Estimates, from a fitted model

Table. ML-estimated band-gap energy [eV].
CsCuFO | 2.3
Ba0.98Pb0.02Ga4Se7 | 2.7
Ti0.25Zr0.75W2O8 | 3.8
AgAs2GaMg2Se7 | 1.8
BaK2O7P2 | 7.0
Cs2Mg3Te4 | 3.2
CuGa0.8Ag0.2O2 | 2.2
BrCrSe | 1.3
NaCa0.94Eu0.06AsBi2O6 | 2.8
Be0.3Mg0.7O | 8.0
Y2O2.7S0.3 | 4.9
Ag6Sc0.01P0.99S5Cl | 2.1
B7N15Sr12 | 3.4
SnAs0.3Bi1.7Se4 | 0.51
AlKSe3 | 2.3
WSe1.98Te0.02 | 1.5
H2Hf3O7 [C2/m] | 5.4
CsAu0.85Pt0.15 | 1.8
RbCl0.95Br0.05 | 8.1
Cu0.42Sb0.4Bi1.6Se3 [R-3m] | 0.61
Ge2InRbSe6 | 2.2
NdCaAsO | 1.8
Ba0.1Ca0.9Nb2O6 [Pnma] | 3.6
BiCuOS0.32Se0.68 | 0.9